Surrogate-model predictions

Within ML-HSE06, the lithium–carbon complex (Li_Al–C_O) in sapphire (Al2O3) (remark: shallow levels aren't counted) is found to have a (2−/3−) CTL above the VBM of 5.17 eV.